A fitted model's guesses (not simulated directly).

When Ce3NpO8 [No. 166] is calculated with ML-HSE06, on the structure from r²SCAN+U, the HSE06 electronic dielectric constant is 5.84. When Br5Cs3I2Sn2 [No. 139] is calculated with ML-r²SCAN+rVV10, the heat of formation is -1.41 eV per atom.